Calculated results with some random noise added

According to approximate HSE06, a S atom occupying an O lattice site paired with a F interstitial in quartz (SiO$_2$) in P3$_2$21, #154 (remark: F_i can rearrange into a lower defect) has a complex binding energy (energy cost of separating the pair) for $\mathrm{S_{O}}$[0] + $\mathrm{F_{i}}$[-1] -> ($\mathrm{S_{O}}$–$\mathrm{F_{i}}$)[-1] of 0.13 eV.
At the approximate HSE06 level, In at a substitutional site paired with a C interstitial in Si shows a complex binding energy (energy cost of separating the pair) for Fermi energy at the valence band edge of 1.1 eV.